Estimated by a model fitted to DFT

bulk hexagonal BN, gallium replacing a boron atom paired with a hafnium atom occupying a boron site / estimated HSE06 / energy lowering upon pairing, Ga_B(0) + Hf_B(0) → Ga_B–Hf_B(0) 0.62 eV
zinc-blende GaSb, C on Sb's site next to P on Ga's site / ML-estimated HSE06 (remark: shallow levels aren't counted) / thermodynamic +1/-1 level above the valence band 0.5 eV
silicon, complex of a Fe atom occupying a Si site and substitutional P on the Si sublattice / surrogate HSE06 / binding energy evaluated at mid-gap 0.36 eV
zinc-blende GaP, Zr on the Ga site paired with a Ga vacancy with charge -2 / ML-r2SCAN / migration barrier 2.14 eV
ZnTe (space group F-43m), magnesium replacing a zinc atom paired with a molybdenum atom occupying a zinc site / ML-HSE06 (remark: shallow levels aren't counted) / 0/-1 thermodynamic level (from VBM) 1.97 eV
baddeleyite-type HfO2, Nb at a Hf site next to an extra, interstitial C atom / surrogate HSE06 (remark: shallow levels aren't counted) / transition level above valence band (+5/+3) 2.54 eV
monoclinic ZrO2, Pd in interstitial configuration in charge state +1 / ML-HSE06 / activation energy for migration 2.74 eV
CuAu-I ordered InGaAs2 (space group P-4m2), nearest-neighbour pair of Fe at a site normally held by In and a vacancy on the Ga sublattice, an ordered alloy / ML-estimated HSE06 (remark: shallow levels aren't counted) / -1/-2 charge-state transition energy above the VBM 0.36 eV
4H-SiC (space group P63mc), F at an interstitial site immediately neighbouring Al on the C sublattice / surrogate HSE06 / Fermi-level-dependent binding energy at mid-gap 0.78 eV
zinc-blende GaAs, Se at a site normally held by As as a nearest neighbour of the Ag_Ga substitutional defect / surrogate HSE06 (remark: shallow levels aren't counted) / ε(0/-1) above the valence band maximum 0.29 eV
wurtzite AlN, Mo-on-Al substitution in the first coordination shell of the Cr interstitial / surrogate HSE06 / neutral complex dissociation energy 1.45 eV
rutile TiO2, one Cl atom in place of a host O atom adjacent to a vacant Ti site / ML-predicted HSE06 / binding energy associated with Cl_O(+1) + v_Ti(-1) → Cl_O–v_Ti(0) 1.28 eV
Hf0.5Zr0.5O2 in hafnia's polar orthorhombic form, with Hf and Zr in alternate (001) planes, nearest-neighbor pair of In replacing a Hf atom and Ga in place of one Zr atom / estimated HSE06 / E_B (neutral) 0.82 eV
ZrSiO4 (space group I41/amd), Y substituting for Si in the first coordination shell of one Nb atom in place of a host Zr atom / surrogate HSE06 (remark: shallow levels aren't counted) / energy of the -1/-2 transition below the conduction band bottom 0.54 eV
β-Ga2O3 (space group C2/m), Ga monovacancy and Sr at a site normally held by Ga on neighbouring sites / ML-estimated HSE06 (remark: shallow levels aren't counted) / -3/-4 level, VBM-referenced 2.66 eV
wurtzite BeO (space group P63mc), Na on Be's site next to Se on O's site / ML-estimated HSE06 / binding energy with the Fermi level at the valence band's top 2.52 eV
Ge-I, Bi replacing a Ge atom next to Te substituting for Ge / ML-HSE06 (remark: shallow levels aren't counted) / +3/+1 thermodynamic level (from VBM) 0.24 eV
hafnon (HfSiO4), Si substituting for Hf and the C_O substitutional defect on neighbouring sites / surrogate HSE06 (remark: shallow levels aren't counted) / ε(0/-1) measured down from the conduction band edge 3.39 eV
LaAlO3 (space group R-3c), Ga migration by the interstitial mechanism, rhombohedral, charge +1 / ML-r2SCAN / migration enthalpy 1.3 eV
Cu2O (space group Pn-3m), Co interstitial in the +1 charge state, cuprite / ML-HSE06 / migration barrier 0.68 eV
θ-Al2O3, Y_Al-N_i complex / ML-estimated HSE06 (remark: shallow levels aren't counted) / 0/-1 level below the conduction band minimum 3.63 eV
α-quartz SiO2, Zn_Si-Cr_i complex / surrogate HSE06 / binding energy of the pair in charge state +1 4.03 eV
Si2N2O, mobile interstitial F in the +1 charge state, orthorhombic / ML-estimated HSE06 / hopping barrier for long-range diffusion 1.73 eV
ZnO, Cr atom at an interstitial site carrying total charge +1, wurtzite / ML-estimated r2SCAN / migration energy 0.63 eV
c-In2O3, lutetium in place of one indium atom paired with a W_In substitution / surrogate HSE06 / defect-pair binding energy for Lu_In(0) + W_In(+3) → Lu_In–W_In(+3) 0.1 eV
rutile GeO2, Sc on the Ge site paired with a Mn atom at an interstitial site / ML-estimated HSE06 / complex binding energy for total charge -1 0.44 eV
cubic ZnS, Na on Zn's site next to interstitial N / surrogate HSE06 (remark: shallow levels aren't counted) / transition level for 0/-1 relative to the VBM 1.4 eV
bulk 2H-MoS2, 1NN complex of an extra K atom between lattice sites with Ti substituting for Mo / ML-predicted HSE06 / binding energy (positive if they attract) (Fermi level at the valence band's top) 0.37 eV
C (space group Fd-3m), nearest-neighbor pair of a N interstitial and a Be_C substitution / surrogate HSE06 / binding energy of the +1 complex 4.96 eV
bixbyite Y2O3, Be at an Y site next to interstitial N / ML-HSE06 / binding energy (positive if they attract) (between neutral defects) 2.8 eV
cassiterite (SnO2), complex of Te on the O site and a V_O vacancy / ML-HSE06 (remark: shallow levels aren't counted) / +2/0 level, VBM-referenced 2.54 eV
zinc-blende ZnSe (space group F-43m), Cl on Se's site next to interstitial Be / estimated HSE06 (remark: shallow levels aren't counted) / charge transition level (+3/+1) below the conduction band minimum 0.98 eV